Machine-learning estimates, not calculations

CuAu(101) in contact with W5Si3(101) | ML-predicted r²SCAN+rVV10 (remark: this method has passed no lab check, and failed one on pairs that react) | interfacial work of separation: 3.16 J/m2
Au(110) (Fm-3m)/ThCu2P2(0001) (P-3m1) interface | ML-predicted r²SCAN+rVV10 (remark: this method failed a lab check: work of separation) | interfacial work of separation: 1.67 J/m2
Au(100) (Fm-3m)/LaBO3(101) (Pnma) interface | ML-predicted r²SCAN+rVV10 (remark: this method failed a lab check: work of separation) | interfacial work of separation: 0.66 J/m2
Cu(100) (Fm-3m)/Ag2F(01-11) (P-3m1) interface | ML-predicted r²SCAN+rVV10 | interfacial work of separation: 2.04 J/m2